an ML model of the study of adsorption in HSE06+D4 (starting from r2SCAN+rVV10's structures) predicts that the (114) facet of tetragonal CoBaGe (No. 129) has a HSE06-D4 adsorption energy of CO of -1.91 eV.

an ML model of the study of adsorption in HSE06+D4 (starting from r2SCAN+rVV10's structures) gives the (11$\bar{2}$2) facet of hexagonal SrLiP (No. 194) an adsorption energy ΔE_S calculated with HSE06+D4 of -1.63 eV.

ML-BEEF-vdW, on RPBE's structures predicts that the (111) facet of cubic Pt$_{4}$NiGaZn$_{6}$Y$_{6}$ (No. 216) has a BEEF-vdW-computed energy of adsorption for CO of -1.63 eV.

ML-r2SCAN gives the (100) facet of cubic HfC (No. 225) an E$_{ad}$ of N using r²SCAN of -0.06 eV.

ML-RPBE gives the (100) surface of Ti2NbAu (P4/mmm) a ΔE_H (RPBE) of -0.79 eV.

ML-RPBE predicts that the (210) facet of tetragonal Cu$_{2}$NdTe$_{9}$ (No. 141) has a ΔE_H (RPBE) of 0.26 eV.

ML-RPBE gives the (113) facet of tetragonal Pt$_{5}$GeSi (No. 123) an E$_{ads}$ of OH (RPBE) of -0.08 eV.

an ML model of the study of adsorption in HSE06+D4 (starting from r2SCAN+rVV10's structures) gives the (110) facet of tetragonal Ge$_{3}$NiTe$_{4}$ (No. 123) an adsorption energy ΔE_O calculated with HSE06+D4 of 1.33 eV.

an ML model of the study of adsorption in HSE06 (starting from r2SCAN's structures) gives the (211) facet of orthorhombic Re$_{2}$ZnN$_{4}$ (No. 58) an E$_{ad}$ of H using HSE06 of -1.25 eV.

ML-r2SCAN gives the (114) facet of tetragonal HgGa$_{3}$SeS$_{3}$ (No. 131) an E$_{ad}$ of H using r²SCAN of 0.11 eV.

ML-RPBE gives the (311) facet of cubic InIrGa$_{2}$ (No. 216) a ΔE_O (RPBE) of 0.08 eV.

ML-RPBE predicts that the (0001) facet of trigonal SnCu$_{2}$Y$_{3}$ (No. 164) has a ΔE_H (RPBE) of -0.59 eV.

ML-RPBE gives the (11$\bar{2}$0) facet of rhombohedral V$_{14}$AlN$_{15}$ (No. 160) a ΔE_Cl (RPBE) of -1.84 eV.

ML-RPBE gives the (110) facet of cubic Ga$_{6}$CoLa$_{2}$ (No. 225) an E$_{ads}$ of OOH (RPBE) of 2.31 eV.

ML-RPBE gives the (11$\bar{2}$0) facet of rhombohedral TiPt$_{8}$Te$_{7}$ (No. 160) an E$_{ads}$ of CO (RPBE) of -1.16 eV.

ML-r2SCAN gives the (101) surface of CaPt3P (P4/nmm) an E$_{ad}$ of H using r²SCAN of -0.66 eV.